# Values estimated by a neural network (not first-principles results)

Compound & Symmetry & System & Theory & Remark & Result \\
\hline
Rb$_2$Zr$_4$O$_9$ & C2/m & - & ML-r²SCAN & - & predicted band gap 4.56 eV \\
a-HfO$_2$/crystalline AlC interface & - & - & ML-r²SCAN & a learned potential made the glass; this method failed a lab check & effective gate work function φ$_m$,eff 3.55 eV \\
Cd$_2$TiGeN$_4$ & Pmn2$_1$ & (010) facet & an ML model of the study of adsorption in HSE06 (starting from r2SCAN+rVV10's structures) & - & E$_{ad}$ of O using HSE06 2.37 eV \\
Sr3Mn2Si3O12 & P-43m & - & ML-r2SCAN+U and PBEsol+U & - & electronic contribution to the dielectric constant 3.84 \\
CoSi$_7$H$_{14}$O$_6$ & P-1 & - & ML-HSE & - & predicted band gap 3.75 eV \\
BaSrIn$_2$Se$_5$ & I4/mcm & - & ML-HSE & - & predicted band gap 1.82 eV \\
Ga$_2$YN$_3$ & Cmc2$_1$ & - & ML-r²SCAN & - & high-frequency dielectric constant ε$_∞$ (r2SCAN) 5.90 \\
Ag$_2$MgGeSe$_4$ & I-42m & Ag$_{\mathrm{Mg}}$ center, in the growth limit that most favours this defect & ML-r2SCAN+rVV10 with HSE06 band edges & further charges may be stable & formation energy for E$_F$ in the middle of the band gap 0.11 eV \\
Nb$_2$SiSe$_2$ & P6$_3$/mmc & (0001) facet & ML-r2SCAN+rVV10 & - & work function 5.49 eV \\
cubic perovskite RbCaF$_3$(100)/TiSi$_2$(010) [Cmcm] junction & - & - & ML-r2SCAN+rVV10 & this method failed a lab check & ideal work of separation 1.00 J/m2 \\
Bi(0001)–rutile-structured MgF$_2$(100) interface & - & - & ML-r2SCAN+rVV10 & this method failed a lab check & ideal work of separation 0.19 J/m2 \\
CaScAlSiO$_6$ & P-1 & - & ML-r²SCAN & - & electron band mass 7.9 m0 \\